# Estimates from a network trained on simulations for possibly hypothetical materials (not first-principles results)

Calculations on the CuPd(110)/TaSi2(11−21) interface with ML-r2SCAN+rVV10 (remark: this method failed a lab check) yield a contact angle (CA) of 18 deg.
Calculations on the CuZn(110)/TiN(110) interface with ML-r2SCAN+rVV10 (remark: this method failed a lab check) yield a contact angle (CA) of 48 deg.
Calculations on the K(110)/α-cristobalite-type SiO2(101) interface with ML-r2SCAN+rVV10 (remark: this method failed a lab check) yield a contact angle (CA) of 46 deg.
Calculations on Cu(001) on Si3N4(10−10) (β-silicon nitride structure) with ML-r2SCAN+rVV10 (remark: this method failed a lab check) yield a contact angle (CA) of 90 deg.
Calculations on the Ni(001)/LaGaO3(100) interface with ML-r2SCAN+rVV10 (remark: this method failed a lab check) yield a contact angle (CA) of 111 deg.
With ML-r2SCAN+rVV10, we obtain for the Rh(001)/WSi2(101) interface (remark: this method failed a lab check) a contact angle (CA) of 46 deg.
Calculations on Fe(110) on YF3(001) (β-YF3 structure) with ML-r2SCAN+rVV10 (remark: this method failed a lab check) yield a contact angle (CA) of 133 deg.
Calculations on the Tl(0001)/tetragonal zirconia-type HfO2(001) interface with ML-r2SCAN+rVV10 (remark: this method failed a lab check) yield a contact angle (CA) of 91 deg.
With ML-r2SCAN+rVV10, we obtain for the Co(0001)/TiSi(001) interface (remark: this method failed a lab check) a contact angle (CA) of 64 deg.
Calculations on the CoAl(110)/BP(110) interface with ML-r2SCAN+rVV10 (remark: this method failed a lab check) yield a contact angle (CA) of 88 deg.
With ML-r2SCAN+rVV10, we obtain for the Pd(111)/CdF2(111) interface (remark: this method failed a lab check) a contact angle (CA) of 124 deg.
With ML-r2SCAN+rVV10, we obtain for the Cu3Au(111)/rutile-type TiO2(100) interface (remark: this method failed a lab check) a contact angle (CA) of 127 deg.
Calculations on Pt(111) on YTaO4(010) (M′-fergusonite structure) with ML-r2SCAN+rVV10 (remark: this method failed a lab check) yield a contact angle (CA) of 129 deg.
Calculations on the Pd(111)/Ni2B(112) interface with ML-r2SCAN+rVV10 (remark: this method failed a lab check) yield a contact angle (CA) of 3 deg.
With ML-r2SCAN+rVV10, we obtain for RuAl(110) on Hf-ended SrHfO3(101) (orthorhombic perovskite structure) (remark: this method failed a lab check) a contact angle (CA) of 114 deg.
With ML-r2SCAN+rVV10, we obtain for the NiAl(110)/Si-terminated W5Si3(110) interface (remark: this method failed a lab check) a contact angle (CA) of 63 deg.
With ML-r2SCAN+rVV10, we obtain for Cu(111) on ZrC(110) (rock salt structure) (remark: this method failed a lab check) a contact angle (CA) of 29 deg.
Calculations on Cd(0001) on SrF2(111) (fluorite structure) with ML-r2SCAN+rVV10 (remark: this method failed a lab check) yield a contact angle (CA) of 105 deg.
With ML-r2SCAN+rVV10, we obtain for the Sb(0001)/N-terminated MoN(11−20) interface (remark: this method failed a lab check) a contact angle (CA) of 68 deg.
With ML-r2SCAN+rVV10, we obtain for the Ni(111)/Mo2C(110) interface (remark: this method failed a lab check) a contact angle (CA) of 45 deg.
With ML-r2SCAN+rVV10, we obtain for the CuPd(110)/B-terminated ScB2(11−21) interface (remark: this method failed a lab check) a contact angle (CA) of 9 deg.
With ML-r2SCAN+rVV10, we obtain for the CuZn(110)/BaSO4(100) interface (remark: this method failed a lab check) a contact angle (CA) of 139 deg.
With ML-r2SCAN+rVV10, we obtain for the Cu(001)/MoSi2(001) interface (remark: this method failed a lab check) a contact angle (CA) of 49 deg.
Calculations on RuAl(110) on TiO2-ended SrTiO3(001) (cubic perovskite structure) with ML-r2SCAN+rVV10 (remark: this method failed a lab check) yield a contact angle (CA) of 113 deg.